{"compound": "crystalline WAlN2 on amorphous HfSiO4", "method": "ML-r2SCAN", "remark": "a learned potential made the glass", "unrelaxed work of separation [J/m²]": 1.9}